Estimated by a model fitted to DFT

According to surrogate HSE06, the Ca_Ga-C_i complex in wurtzite GaN (remark: shallow levels aren't counted) has a transition level above valence band (0/-1) of 2.37 eV.